Compound & Space group & System & Theory & Result \\
\hline
BaSc₂CoS₅ & I4/mcm, #140 & absolute temperature 300 K & ML-DFT-r2SCAN & median phonon mean free path for heat conduction 13.3 nm \\
HfPdPtLu & P4mm, #99 & - & ML-DFT-r2SCAN & stiffness coefficient c11 187 GPa \\
EuCd2Hg2As6 & P-3m1 & - & ML-DFT-r2SCAN & θ_Debye 175 K \\
Lu5Mn4Ru & P4/mmm & - & ML-DFT-r2SCAN & stiffness coefficient c11 122 GPa \\
LN & R3̄c, #167 & - & ML-r2SCANh, of the electrons alone, at long wavelengths & index of refraction 2.30 \\
Ba₂NiCuP₂ & P6̄m2, #187 & - & ML-DFT-r2SCAN & lowest plasmon energy 11.6 eV \\
ZnIn₂Te₂O₂ & P1, #1 & - & ML-r2SCAN+rVV10 and r2SCAN & Fröhlich polaron constant α of conduction electrons 0.50 \\
strontium thioaluminate & Cccm, #66 & absolute temperature 300 K & ML-DFT-r2SCAN & volumetric heat capacity at constant volume 1.50 MJ/(m³ K) \\